In place of calculations or measurements, all entries below give a machine-learned model's estimate of what the named method would yield. Some random noise has been added.

Question: For the oxygen-iron pair (O_i–Fe_Ge) in Ge, what is the binding energy (positive if they attract) (between neutral defects) in ML-estimated HSE06? Answer: 0.57 eV.
The short answer is that the ML-estimated r2SCAN film-substrate work of separation (including relaxation, with the impurity remaining on the surface where it is more stable) for Co(0001) bonded to spinel-type MgGa2O4(001) with 7.9 atoms of O per square nanometre in between (remark: not checked against measurements) is about 0.15 J/m².
The short answer is that the ML-estimated HSE06 cluster binding energy (isolated neutral vacancy and dopants minus the neutral cluster) for the Sn3TeV cluster in diamond-cubic Ge (Fd-3m) is about 3.5 eV.
Our ML-estimated HSE06 estimate of the association energy (positive if bound) for neutral pair from neutral constituents for Sb on Ge's site next to Ta on Ge's site in zinc-blende SiGe (F-43m, an ordered alloy) is 0.5 eV.
In the case of an Ag–F defect pair (Agᵢ–F_O) in quartz-type germania, the binding energy (positive if they attract) (between neutral defects) from ML-estimated HSE06 is 0.2 eV.
For the Na_i defect placed at the Cr-on-Ge(111) interface (remark: an idealized interface), the segregation energy per atom (most stable interface position minus a position inside the semiconductor) at the ML-estimated r2SCAN level of theory is -0.9 eV.
Question: For the V_P-Pd_i associate in GaP, what is the pair binding energy for neutral pair from neutral constituents (positive if bound) in ML-estimated HSE06? Answer: about 3.2 eV.
According to ML-estimated r2SCAN, the segregation energy (final minus initial energy as the dopant leaves the semiconductor interior for the best interface site) for interstitial Fe at the plane of contact between CuGa2 and Si(111) (remark: an idealized interface) equals -1.13 eV.
If ML-estimated HSE06 is used for Mg on Zn's site next to interstitial Co in ZnTe (F-43m), the resulting E_bind (neutral defects, positive = bound) is about 0.6 eV.
For the association energy (energy released on pairing) for neutral pair from neutral constituents for Al on Si's site next to interstitial N in diamond cubic Si (Fd-3m), the ML-estimated HSE06 value is 1.5 eV.
ML-estimated HSE06 puts the E$_{bind}$ (neutral pair from neutral constituents, positive = bound) for a complex of substitutional As on the O site and substitutional Sn on the Zn site in ZnO at 2.28 eV.
What does ML-estimated r2SCAN give for the dopant segregation energy (positive if the dopant prefers the semiconductor interior to every interface site) of an extra S atom between lattice sites located at the Si(110)/NbGe2 boundary (remark: an idealized interface)? about -2.6 eV.
This section concerns a pair made of substitutional Re and substitutional Sr in diamond cubic elemental silicon, whose Eb (neutral defects, > 0 is attractive) in ML-estimated HSE06 is 2.37 eV.
For Ag(001) on tugarinovite-type WO2(111) with 10.9 atoms of N per square nanometre between them (remark: not checked against measurements), the relaxed work of adhesion expected from ML-estimated r2SCAN is 0.7 J/m².
